potassium gold bromide (KAuBr3) (space group I4/mmm, No. 139)
functional: ML-r²SCAN+rVV10 and r²SCAN
infrared intensity sum: 217 km/mol